According to ML-r²SCAN+rVV10 with HSE06 band edges, the Pnma MoO₃(100)/Pn3̄m Cu₂O(111) interface has a valence-band edge of MoO₃ above that of Cu₂O of -2.1 eV.
At the ML-r²SCAN level, MgNi₃O₄ (Pm3̄m, #221) shows an estimated VBM–CBM gap of 2.4 eV.
At the ML-r²SCAN level, LiYb₂IrO₆ (P2₁/c, #14) shows a shear modulus of 63 GPa.
At the ML-PBEsol level, La₈Zn₃In₉Pt₁₃ (Cmce, #64) shows a formation energy from the elements of -0.9 eV per atom.